# ML estimates for real and hypothetical materials

Task: estimate the ML-r2SCAN+rVV10 result for Hg1 K6 Se4 (P6<sub>3</sub>mc, hexagonal).
Answer: second-order elastic constant C<sub>44</sub> 11.2 GPa